Estimates, from a fitted model

Table. ML-estimated band gap energy [eV].
CH6BCl4N3: 5.07
Ba2SiTe2S2: 2.42
FeSbSe: 0.26
rhombohedral Rb4PbI6 (rubidium lead iodide) (R-3c): 3.23
tetragonal ZnBr1.97Cl0.03 (I41/acd): 5.21
TlIr2Se6: 0.88
La3Yb3Si4H12S11: 1.79
Mg0.98Co0.02SO4: 6.70
CsZn2BCl2O3: 6.34
Tb2TeO6: 3.98
YAgS2 (yttrium silver sulfide): 2.59
Zr3Ti0.7Sn0.3O8 (zirconium titanium tin oxide): 3.95
Sr2MoO5 (strontium molybdenum oxide): 3.51
Na4Fe(GeS3)2: 1.91
Nd1.95Tb0.05O3 (neodymium terbium oxide): 4.76
triclinic Rb0.5Tl0.5SbS2 (P-1): 1.99
HoSBr: 3.71
Sc4Fe3Bi3O15 (scandium iron bismuth oxide): 2.05
Ba3Ge2Bi6O16: 3.01
NbCu3S3.98Se0.02: 2.59
monoclinic Zn2As3I (C2/c): 1.46
AlTmSe3 (aluminum thulium selenide): 2.41
Sr2GeTe4: 0.93
Sr2CrFePO3: 0.56
SrCoNO: 0.72
C13Cl0.36H8.64: 2.14
CsHg0.09Ge0.91I3: 1.59
In1.99Zn0.01O3: 3.34
Tb4GaSbO9: 3.87
BaLaSi4N7: 4.59
monoclinic Ba2SmNbSe6 (barium samarium niobium selenide) (C2/m): 0.98
MgSi0.8Ge0.2O3: 7.13